Machine-learning estimates, not calculations

surrogate hybrid DFT (HSE06) gives the complex formed by an In dopant on an Al site and a C dopant on an Al site (InAl–CAl) in theta-alumina a binding energy Eb for (C_Al–In_Al)′ formed from C_Al′ + In_Al× (positive if bound) of 0.37 eV.
surrogate hybrid DFT (HSE06) predicts that the complex formed by K in an interstitial position and H in an interstitial position (K_i–H_i) in rutile germanium dioxide (remark: shallow levels aren't counted) has a (0/2+) level relative to the valence band maximum of 3.64 eV.